Q: What does ML-r2SCAN meta-GGA give for BiZr3Zn2 (P4mm, tetragonal)?
A: The plasma frequency is 3.2 eV.

Task: estimate the ML-r2SCAN meta-GGA result for TaNb4Mo5 (P4/mmm).
Answer: plasma frequency 7.7 eV

Task: estimate the ML-r2SCAN meta-GGA result for CaMg2Zn2Ga3Ag (R-3m).
Answer: plasma frequency 5.3 eV

Q: What does ML-r2SCAN meta-GGA give for Ta2Ir3B5 (C2/m, monoclinic)?
A: The plasma frequency is 3.7 eV.

Task: estimate the ML-r2SCAN meta-GGA result for Hf4Tl3 (P6/mmm, hexagonal).
Answer: plasma frequency 3.6 eV

Q: What does ML-r2SCAN meta-GGA give for YSc5Se6 (C2/m, monoclinic)?
A: The plasma frequency is 5.0 eV.

Task: estimate the ML-r2SCAN meta-GGA result for BaZnGaSi2 (I-4m2, tetragonal).
Answer: plasma frequency 4.6 eV

Task: estimate the ML-r2SCAN meta-GGA result for Hf6AlInSi2 (P21/m, monoclinic).
Answer: plasma frequency 2.8 eV

Task: estimate the ML-r2SCAN meta-GGA result for Ti5In4CoCu6 (Pmma, orthorhombic).
Answer: plasma frequency 2.1 eV

Q: What does ML-r2SCAN meta-GGA give for La2Pd3AuAs4 (P-4m2, tetragonal)?
A: The plasma frequency is 3.4 eV.

Task: estimate the ML-r2SCAN meta-GGA result for La2In2CoPt (F-43m, cubic).
Answer: plasma frequency 2.1 eV

Task: estimate the ML-r2SCAN meta-GGA result for CdW2PtO6 (Cm, monoclinic).
Answer: plasma frequency 2.2 eV

Task: estimate the ML-r2SCAN meta-GGA result for Ba6Nb2GaSn3Rh7 (P21/m, monoclinic).
Answer: plasma frequency 1.5 eV

Q: What does ML-r2SCAN meta-GGA give for Pt5Sb (C2/m, monoclinic)?
A: The plasma frequency is 3.8 eV.

Task: estimate the ML-r2SCAN meta-GGA result for WRh2 (Pnma, orthorhombic).
Answer: plasma frequency 3.0 eV

Q: What does ML-r2SCAN meta-GGA give for ScZr2NiCu2Al3 (Amm2)?
A: The plasma frequency is 3.0 eV.

Q: What does ML-r2SCAN meta-GGA give for Ba6Sr8Ni (R-3, rhombohedral)?
A: The plasma frequency is 1.3 eV.

Q: What does ML-r2SCAN meta-GGA give for SrIrInAl3 (Pmma, orthorhombic)?
A: The plasma frequency is 3.6 eV.

Q: What does ML-r2SCAN meta-GGA give for Sc2PdGe (Fm-3m, cubic)?
A: The plasma frequency is 4.2 eV.

Q: What does ML-r2SCAN+rVV10 give for Ta3Ga6Te2Se (F-43m)?
A: The plasma frequency is 2.9 eV.

Q: What does ML-r2SCAN meta-GGA give for Ti2Au8In (Immm, orthorhombic)?
A: The plasma frequency is 3.3 eV.

Task: estimate the ML-r2SCAN meta-GGA result for PtCu5Zn6 (Immm, orthorhombic).
Answer: plasma frequency 7.8 eV

Task: estimate the ML-r2SCAN meta-GGA result for Ir2SnCu2 (I4/mmm, tetragonal).
Answer: plasma frequency 5.1 eV

Q: What does ML-r2SCAN meta-GGA give for In3Te4 (R-3m, rhombohedral)?
A: The plasma frequency is 3.2 eV.

Task: estimate the ML-r2SCAN meta-GGA result for CsLa5Sc4 (P4/mmm, tetragonal).
Answer: plasma frequency 2.3 eV

Q: What does ML-r2SCAN meta-GGA give for La5Ni6Zn11 (Cmmm, orthorhombic)?
A: The plasma frequency is 2.9 eV.

Task: estimate the ML-r2SCAN meta-GGA result for Th18Zn3CoGe8 (Immm, orthorhombic).
Answer: plasma frequency 1.9 eV

Q: What does ML-r2SCAN meta-GGA give for HfPdRu2B (P4/mmm)?
A: The plasma frequency is 3.4 eV.

Q: What does ML-r2SCAN meta-GGA give for Cr7Re6 (R-3m)?
A: The plasma frequency is 2.6 eV.

Q: What does ML-r2SCAN meta-GGA give for ScY3Mo2C6 (R-3m, rhombohedral)?
A: The plasma energy ħω_p (r2SCAN) is 2.8 eV.

Q: What does ML-r2SCAN+rVV10 give for SrYRhSn (R3m, rhombohedral)?
A: The plasma frequency is 3.0 eV.

Q: What does ML-r2SCAN meta-GGA give for Ba2AlAg7Au8 (I4/mmm, tetragonal)?
A: The plasma frequency is 4.4 eV.